Rough figures, taken from calculations and perturbed at random

{"formula": "alpha-Al2O3", "sg": "R-3c", "case": "F on O's site next to interstitial O", "xc": "approximate HSE06", "remark": "F_O–O_i(-1) has rearranged away from the named sites", "E_bind (positive if bound) for Fermi energy at the conduction band edge [eV]": 2.47}
{"formula": "cubic In₂O₃", "case": "carbon substituting for oxygen paired with magnesium substituting for indium (C_O–Mg_In)", "xc": "approximate HSE06", "remark": "C_O–Mg_In(+3) has rearranged away from the named sites; the host may rearrange around C_O(+4)", "E_bind (positive if bound) for (C_O–Mg_In)³⁺ from C_O⁴⁺ + Mg_In⁻ [eV]": 2.99}
{"formula": "monoclinic HfO2", "sg": "P21/c", "case": "Zr on Hf's site next to a vacancy of O", "xc": "approximate HSE06", "E_bind (positive if bound) for (Zr_Hf–V_O)²⁻ from Zr_Hf⁻ + V_O⁻ [eV]": 0.08}
{"formula": "cubic Sc₂O₃", "sg": "Ia3̄", "case": "zirconium substituting for scandium paired with zirconium substituting for scandium (Zr_Sc–Zr_Sc)", "xc": "approximate HSE06", "E_bind (positive if bound) for neutral defects [eV]": 0.55}
{"formula": "A-La₂O₃", "case": "fluorine substituting for oxygen paired with the oxygen vacancy (F_O–V_O)", "xc": "approximate HSE06", "E_bind (positive if bound) for (F_O–V_O)³⁻ from F_O⁻ + V_O²⁻ [eV]": 0.52}
{"formula": "Si", "case": "substitutional sulfur atom paired with a silicon self-interstitial (S_Si–Siᵢ)", "xc": "approximate HSE06", "remark": "S_Si–Si_i(0) has rearranged away from the named sites", "E_bind (positive if bound) for Fermi energy at the conduction band edge [eV]": 4.27}
{"formula": "4H-SiC", "case": "phosphorus substituting for silicon paired with titanium substituting for silicon (P_Si–Ti_Si)", "xc": "approximate HSE06", "E_bind (positive if bound) for (P_Si–Ti_Si)⁺ from P_Si⁺ + Ti_Si⁰ [eV]": -0.1}
{"formula": "monoclinic ZrO2", "sg": "P21/c", "case": "interstitial O next to interstitial O", "xc": "approximate HSE06", "E_bind (positive if bound) for (Oᵢ–Oᵢ)⁴⁻ from Oᵢ²⁻ + Oᵢ²⁻ [eV]": -0.83}
{"formula": "AlN", "case": "carbon substituting for nitrogen paired with scandium substituting for aluminum (C_N–Sc_Al)", "xc": "approximate HSE06", "remark": "C_N–Sc_Al(+4) may not be converged; C_N(+5) may not be converged", "E_bind (positive if bound) for Fermi energy at the valence band edge [eV]": 0.03}
{"formula": "monoclinic Ga₂O₃", "case": "aluminum substituting for gallium paired with beryllium substituting for gallium (Al_Ga–Be_Ga)", "xc": "approximate HSE06", "E_bind (positive if bound) for (Al_Ga–Be_Ga)⁺ from Al_Ga⁰ + Be_Ga⁺ [eV]": 0.03}
{"formula": "tetragonal SrTiO3", "sg": "I4/mcm", "case": "Na on Sr's site next to a vacancy of Sr", "xc": "approximate HSE06", "remark": "sensitive to the host's soft mode; the perfect host can distort, which the reference lacks; the host may rearrange around Na_Sr–v_Sr(0); the host may rearrange around v_Sr(0)", "E_bind (positive if bound) for Fermi level at the host's own trapped hole's level [eV]": 0.68}
{"formula": "GaN", "case": "beryllium substituting for gallium paired with the gallium vacancy (Be_Ga–V_Ga)", "xc": "approximate HSE06", "remark": "Be_Ga–v_Ga can rearrange into a lower defect", "E_bind (positive if bound) for (Be_Ga–V_Ga)⁻ from Be_Ga⁻ + V_Ga⁰ [eV]": 0.58}
{"formula": "Ge", "case": "substitutional aluminum atom paired with a substitutional phosphorus atom (Al_Ge–P_Ge)", "xc": "approximate HSE06", "E_bind (positive if bound) for neutral defects [eV]": 1.73}
{"formula": "diamond (C)", "case": "vacancy paired with the hydrogen interstitial (V_C–Hᵢ)", "xc": "approximate HSE06", "E_bind (positive if bound) for Fermi energy at mid-gap [eV]": 5.96}
{"formula": "α-quartz GeO₂", "sg": "P3₁21", "case": "hafnium substituting for germanium paired with nitrogen substituting for oxygen (Hf_Ge–N_O)", "xc": "approximate HSE06", "remark": "the host may rearrange around Hf_Ge–N_O(+2); the host may rearrange around N_O(+2)", "E_bind (positive if bound) for (Hf_Ge–N_O)²⁺ from Hf_Ge⁰ + N_O²⁺ [eV]": 0.7}
{"formula": "MgO", "sg": "Fm-3m", "case": "F on O's site next to a vacancy of Mg", "xc": "approximate HSE06", "E_bind (positive if bound) for (F_O–V_Mg)⁻ from F_O⁺ + V_Mg²⁻ [eV]": 1.35}